* cubic RuMgPtH6 (F-43m): ML-HSE06 estimated E_gap 2.3 eV